Machine-learning estimates, not calculations

ML-estimated r2SCAN+rVV10 gives body-centered cubic Na(111) with an α-Ti<sub>3</sub>AlC<sub>2</sub>(0001) overlayer a W<sub>sep</sub> of 1.2 J/m^2.

ML-estimated r2SCAN+rVV10 gives tetragonal TiAl<sub>3</sub>(001) with an orthorhombic BiTi<sub>8</sub>O<sub>7</sub>(010) overlayer a W<sub>sep</sub> of 2.2 J/m^2.

ML-estimated r2SCAN+rVV10 gives rhombohedral NiS(10-11) with a NaCl-type TbAs(100) overlayer a W<sub>sep</sub> of 1.23 J/m^2.

ML-estimated r2SCAN+rVV10 gives the Pt(111)/HfGeO<sub>4</sub>(112) (scheelite structure) interface (remark: this method failed a lab check: a work of adhesion's change between two substrates) a W<sub>sep</sub> of 1.48 J/m^2.

ML-estimated r2SCAN+rVV10 predicts that cubic NaCl(110) with an orthorhombic KO(010) overlayer has a W<sub>sep</sub> of 0.37 J/m^2.

ML-estimated r2SCAN+rVV10 predicts that the In(101)/N-ended Ta<sub>2</sub>N(11−21) (ε-Fe2N structure) interface (remark: this method has passed no lab check, and failed one on pairs that react) has a W<sub>sep</sub> of 1.14 J/m^2.

ML-estimated r2SCAN+rVV10 gives P63/mmc Ru(0001) on I-42d SiO2(110) (remark: this method failed a lab check: work of separation) a W<sub>sep</sub> of 1.72 J/m^2.

ML-estimated r2SCAN+rVV10 predicts that I4/mmm K2HgO2(001) on Fm-3m YN(100) has a W<sub>sep</sub> of 0.48 J/m^2.

ML-estimated r2SCAN+rVV10 predicts that the Pt<sub>3</sub>Sn(111)/B-ended NbB<sub>2</sub>(0001) (aluminium diboride structure) interface (remark: this method has passed no lab check, and failed one on pairs that react) has a W<sub>sep</sub> of 2.98 J/m^2.

ML-estimated r2SCAN+rVV10 predicts that cubic SrF<sub>2</sub>(111) with a cubic LaPd<sub>3</sub>(111) overlayer (remark: this method failed a lab check: work of separation) has a W<sub>sep</sub> of 0.58 J/m^2.

ML-estimated r2SCAN+rVV10 gives Nowotny–Juza LiZnN(100) with a cubic BN(100) overlayer a W<sub>sep</sub> of 5.18 J/m^2.

ML-estimated r2SCAN+rVV10 gives tetragonal ZnGa<sub>2</sub>Te<sub>4</sub>(100) with a Td-TaIrTe<sub>4</sub>(001) overlayer (remark: this method failed a lab check: work of separation) a W<sub>sep</sub> of 0.22 J/m^2.

ML-estimated r2SCAN+rVV10 predicts that cubic BP(110) with a tetragonal WSi<sub>2</sub>(110) overlayer (remark: this method failed a lab check: work of separation) has a W<sub>sep</sub> of 2.37 J/m^2.

ML-estimated r2SCAN+rVV10 predicts that tetragonal MnIr(112) with a tetragonal Fe<sub>2</sub>B(101) overlayer has a W<sub>sep</sub> of 4.12 J/m^2.

ML-estimated r2SCAN+rVV10 predicts that P63/mmc Mg(10-11) on I41/amd Sn(100) has a W<sub>sep</sub> of 1.34 J/m^2.

ML-estimated r2SCAN+rVV10 gives trigonal IrGe<sub>4</sub>(10-10) with a cubic NbN(100) overlayer a W<sub>sep</sub> of 1.6 J/m^2.

ML-estimated r2SCAN+rVV10 predicts that cubic NaF(100) with a low-pressure Mg<sub>3</sub>BN<sub>3</sub>(10-10) overlayer has a W<sub>sep</sub> of 0.74 J/m^2.

ML-estimated r2SCAN+rVV10 predicts that trigonal CaZn<sub>2</sub>As<sub>2</sub>(10-11) with a monoclinic HfO<sub>2</sub>(10-1) overlayer has a W<sub>sep</sub> of 0.96 J/m^2.

ML-estimated r2SCAN+rVV10 gives orthorhombic Sr<sub>2</sub>In<sub>2</sub>O<sub>5</sub>(100) with a monoclinic CuAl(001) overlayer (remark: this method failed a lab check: work of separation) a W<sub>sep</sub> of 2.87 J/m^2.

ML-estimated r2SCAN+rVV10 predicts that cubic HfN(100) with a cubic TiC(100) overlayer has a W<sub>sep</sub> of 4.8 J/m^2.

ML-estimated r2SCAN+rVV10 predicts that NaCl-type NaH(100) with a scheelite HfGeO<sub>4</sub>(001) overlayer has a W<sub>sep</sub> of 0.67 J/m^2.

ML-estimated r2SCAN+rVV10 predicts that tetragonal SnO<sub>2</sub>(100) with a tetragonal Mo<sub>5</sub>Ge<sub>3</sub>(100) overlayer (remark: this method failed a lab check: work of separation) has a W<sub>sep</sub> of 1.83 J/m^2.

ML-estimated r2SCAN+rVV10 gives orthorhombic CaTi<sub>2</sub>O<sub>4</sub>(010) with a hexagonal SrPd<sub>5</sub>(11-21) overlayer a W<sub>sep</sub> of 2.46 J/m^2.

ML-estimated r2SCAN+rVV10 gives tetragonal FePt(101) with a cubic FeRh(110) overlayer a W<sub>sep</sub> of 4.29 J/m^2.

ML-estimated r2SCAN+rVV10 gives P42/n Zr3Ge(100) on I41/a BaMoO4(001) (remark: this method failed a lab check: work of separation) a W<sub>sep</sub> of 1.6 J/m^2.

ML-estimated r2SCAN+rVV10 gives orthorhombic Sr<sub>2</sub>Si(001) with a tetragonal MoSi<sub>2</sub>(101) overlayer (remark: this method failed a lab check: work of separation) a W<sub>sep</sub> of 1.89 J/m^2.

ML-estimated r2SCAN+rVV10 predicts that hexagonal WC(10-11) with a tetragonal CuAu(101) overlayer has a W<sub>sep</sub> of 3.23 J/m^2.

ML-estimated r2SCAN+rVV10 predicts that trigonal CaCd<sub>2</sub>Sb<sub>2</sub>(01-11) with a delafossite PtCoO<sub>2</sub>(0001) overlayer (remark: this method failed a lab check: work of separation) has a W<sub>sep</sub> of 3.13 J/m^2.

ML-estimated r2SCAN+rVV10 gives hexagonal Ti(0001) with a cubic TmAu(111) overlayer a W<sub>sep</sub> of 3 J/m^2.

ML-estimated r2SCAN+rVV10 gives K(110) on AlF3(01−12) (rhombohedral trifluoride structure) (remark: this method failed a lab check: a work of adhesion's change between two substrates) a W<sub>sep</sub> of 0.6 J/m^2.

ML-estimated r2SCAN+rVV10 gives tetragonal BaSe<sub>3</sub>(100) with a CrSi2-type TaGe<sub>2</sub>(0001) overlayer (remark: this method failed a lab check: work of separation) a W<sub>sep</sub> of 1.66 J/m^2.

ML-estimated r2SCAN+rVV10 gives R-3m Bi(01-12) on P-6m2 WC(10-10) a W<sub>sep</sub> of 1.55 J/m^2.